Machine-learning estimates, not calculations

formula & space group & system & theory & remark & result \\
\hline
HfO2 & Pca21 & Nb on Hf's site next to interstitial O & ML-predicted HSE06 & - & equilibrium binding energy at mid-gap 0.6 eV \\
fluorite-type CoSi2 & - & Pt_Si-V_Si pair & ML-estimated r2SCAN & - & migration barrier 2.16 eV \\
2H-MoS2 & P63/mmc & complex of the Sn-on-Mo substitution and Ca at a site normally held by Mo at nearest-neighbour separation & estimated HSE06 & - & pair binding energy for a Fermi level at mid-gap 0.21 eV \\
zircon (ZrSiO4) & - & Ca_Si substitutional defect and Ta on the Si sublattice on neighbouring sites & ML-HSE06 & - & binding energy (positive if they attract) (Ca_Si(0) + Ta_Si(+1) → Ca_Si–Ta_Si(+1)) 0.5 eV \\
rutile GeO2 & - & nearest-neighbor pair of W replacing a Ge atom and substitutional Al on the Ge sublattice & estimated HSE06 & shallow levels aren't counted & position of the 0/-1 level above the VBM 3.73 eV \\
HfSiO4 & - & Ge interstitial, q = -2, zircon-type & estimated HSE06 & - & diffusion barrier 0.8 eV \\
Si-I & - & one H atom in an interstitial position paired with an interstitial Mn atom at nearest-neighbour distance & ML-estimated HSE06 & - & energy lowering upon pairing, H_i(-1) + Mn_i(+1) → H_i–Mn_i(0) 1.9 eV \\
monoclinic ZrO2 & P21/c & vacancy of O next to interstitial Ni & surrogate HSE06 & shallow levels aren't counted & location of ε(+2/+1) above the valence band edge 3.76 eV \\
wurtzite GaN & - & Be on Ga's site next to interstitial N & ML-HSE06 & shallow levels aren't counted & +2/+1 level, VBM-referenced 0.87 eV \\
germanium & - & C_Ge-Pt_Ge complex & estimated HSE06 & - & binding energy (attraction positive) for C_Ge(0) + Pt_Ge(0) → C_Ge–Pt_Ge(0) 0.45 eV \\
alpha-quartz SiO2 & - & one F atom in an interstitial position paired with O at an interstitial site at nearest-neighbour distance & ML-HSE06 & shallow levels aren't counted & energy of the 0/-1 transition above the valence band top 3.04 eV \\
fluorite CaF2 & - & nearest-neighbor pair of a C atom at an interstitial site and Sc at a Ca site & surrogate HSE06 & shallow levels aren't counted & distance of the -1/-2 level below the conduction band 0.34 eV \\
AlAs & F-43m & interstitial S atom [0], zinc-blende & surrogate r2SCAN & - & rate-limiting migration barrier 1.06 eV \\
zinc-blende CdTe & - & Hf on the Cd sublattice directly beside Mg substituting for Cd & ML-predicted HSE06 & - & association energy for Hf_Cd(+2) + Mg_Cd(0) → Hf_Cd–Mg_Cd(+2) 0.05 eV \\
zinc-blende GaAs & - & single Ga atom replacing As as a nearest neighbour of the F interstitial & ML-predicted HSE06 & - & energy released by the reaction Ga_As(-1) + F_i(-1) → Ga_As–F_i(-2) 0.1 eV \\
cubic Sc2O3 & Ia-3 & nearest-neighbour configuration of one Sb atom in place of a host Sc atom and substitutional Cl on the O site & ML-estimated HSE06 & shallow levels aren't counted & +1/-1 ionization level above the VBM 4.68 eV \\
wurtzite AlN & - & Sc_Al substitutional defect directly beside substitutional Nb on the Al site & estimated HSE06 & shallow levels aren't counted & transition level above valence band (0/-1) 5.12 eV \\
SiC & P63mc & vanadium migration by the interstitial mechanism, 4H, charge +1 & ML-HSE06 hybrid DFT & - & migration barrier 2.93 eV \\
SnO & P4/nmm & interstitial Mn, q = +1, tetragonal & ML-r2SCAN & - & diffusion barrier 0.68 eV \\
ZnSe & F-43m & Cu on the Zn site paired with a Zn vacancy [-2], zinc-blende & surrogate r2SCAN & - & energy barrier for diffusion (excluding formation) 1.46 eV \\
tetragonal SrTiO3 & I4/mcm & Ti atom occupying a Sr site beside Ga in place of one O atom & ML-estimated HSE06 & shallow levels aren't counted & CBM-referenced depth of ε(0/-1) 0.21 eV \\
β-Si3N4 & - & nearest-neighbor pair of Mg substituting for Si and an In_Si substitution & surrogate HSE06 & - & binding energy of the 0 complex 0.72 eV \\
HfZrO4 & Pc & nearest-neighbour pair of a single Fe interstitial and a single H interstitial, an ordered alloy & estimated HSE06 & shallow levels aren't counted & position of the +4/+3 level above the VBM 1.65 eV \\
bulk 2H-WSe2 & - & Si replacing a W atom paired with W replacing a Se atom & estimated HSE06 & - & pair binding energy (Si_W(-2) + W_Se(0) → Si_W–W_Se(-2)) 0.15 eV \\
bixbyite In2O3 & - & La_In substitutional defect directly beside Al on the In sublattice & ML-predicted HSE06 & - & neutral-state association energy 0.16 eV \\
fcc Al & - & Ga substituting Al and migrating via a Al vacancy & ML-predicted r2SCAN & - & migration barrier 0.85 eV \\
wurtzite BeO & P63mc & nearest-neighbor pair of a Sr_Be substitution and a Cd_Be substitution & surrogate HSE06 & - & binding energy of the pair in charge state +2 -0.14 eV \\
indium phosphide & - & As atom occupying an In lattice site next to an interstitial vanadium atom & ML-estimated HSE06 hybrid DFT & - & binding energy of the complex (positive means attraction) for E$_{F}$ at the VBM -0.55 eV \\
diamond (C) & - & B substituting for C next to an extra, interstitial H atom & estimated HSE06 & - & binding energy (positive if they attract) (between neutral defects) 3.61 eV \\
ZnTe & F-43m & Se atom at an interstitial site in the +1 charge state, zinc-blende & ML-estimated r2SCAN & - & hopping barrier for long-range diffusion 0.62 eV \\
zinc-blende BAs & - & substitutional Lu on the B sublattice next to a V_As vacancy & estimated HSE06 & shallow levels aren't counted & E(0/-1) − E_VBM 1.13 eV \\
crystalline InGaZnO4, with Ga and Zn ordered in rows & - & complex of one F atom in place of a host O atom and Ca at a site normally held by Ga at nearest-neighbour separation & ML-HSE06 & - & charge-conserving binding energy for Ca_Ga(0) + F_O(+1) → Ca_Ga–F_O(+1) 0.48 eV \\